At the ML-r2SCAN meta-GGA level, Rb3CuHfTe4(021) (C2221, no. 20) shows a surface energy γ of 0.2 J m⁻².
According to ML-r2SCAN meta-GGA, the NiGa/GaP(100) contact has an interface energy E_int of 1.0 J m⁻².
At the ML-r2SCAN meta-GGA level, LiNi12O13 (R-3, no. 148) shows a ΔH_f of -1.2 eV atom⁻¹.
At the ML-r2SCAN with hybrid band edges level, Ta0.7B0.3O2.2/GaAs (remark: a learned potential made the glass; this method failed a lab check) shows an E_c(Ta0.7B0.3O2.2) - E_c(GaAs) of 1.2 eV.